Within ML-r²SCAN+rVV10, ML α-In₂Se₃ (tetrahedral In down) in contact with W(100) is found to have a unrelaxed work of separation of 5.56 J/m².
Within ML-r2SCAN, C1 Ge1 P1 V1 (space group #1) is found to have an energy of formation of -0.24 eV/atom.